Estimates, from a fitted model

ML-estimated formation enthalpy [eV atom⁻¹]:
Fe<sub>0.69</sub>Cr<sub>1.31</sub>O<sub>3</sub> | -2.15
SiO<sub>4</sub> | -1.62
Si4Ni17 | -0.36
Ru<sub>2</sub>In<sub>3</sub>Br<sub>15</sub> | -0.76
Ta<sub>0.4</sub>V<sub>0.6</sub>F<sub>5</sub> | -2.94
RbBrO<sub>2</sub>Cu<sub>2</sub> | -1.12
LuFe | -0.11
SnAg<sub>2</sub>MnSe<sub>4</sub> | -0.42
SmHf₄Se₅ | -1.47
Pb<sub>2</sub>Co<sub>2</sub>MnTi<sub>2</sub>O<sub>10</sub> | -2.10
ZrH4C2 | -0.32
Na<sub>2</sub>TeCl<sub>6</sub> | -1.28
Rh<sub>2</sub>Hf | -0.74
VS<sub>3</sub> | -0.83
FeAs2Sb3Ag2 | -0.04
Mg3CdTe4Au6Se9 | -0.40
EuNaF<sub>4</sub> | -3.81
CdLiF<sub>3</sub> | -2.69
selenium monoxide | -0.55
KBiF₄ | -2.63
La<sub>2</sub>Br<sub>3</sub>N<sub>5</sub> | -1.16
MgH<sub>2</sub>Br<sub>2</sub>O | -1.49
Li<sub>1.12</sub>In<sub>0.88</sub> | -0.26
SnCeRb<sub>3</sub>Cl<sub>8</sub> | -2.16
Ag5Te3 (I-4) | -0.12
PrOF | -4.16
BeRb<sub>2</sub>O<sub>2</sub> | -2.08
AsSrF<sub>7</sub> | -2.95
Al3Co | -0.40
CaTe<sub>6</sub>O<sub>13</sub> | -1.37
Co<sub>2.75</sub>Al<sub>0.25</sub>O<sub>4</sub> | -1.50
chromium(III) arsenate | -1.83